# Values estimated by a neural network for real and hypothetical materials (not calculations)

Q: What does ML-r2SCAN+U+rVV10 give for Co3Ti4O10(OH)2 (P-1, no. 2)?
A: The site magnetic moment (max.) is 2.61 μ_B.

Q: What does ML-DFT (r2SCAN) give for Hf7Co2Sn2 (Cm, no. 8)?
A: The energy by which FM order is favored over the best competing order is -3 meV per magnetic atom.

Q: What does ML-DFT (r2SCAN) give for Ru4Fe3Au (P4/mmm)?
A: The spin polarization P of the electric current is 14 %.

Q: What does ML-DFT (r2SCAN) give for CaAuGe2 (Cmcm)?
A: The reflectivity (650 nm) is 49.8 %.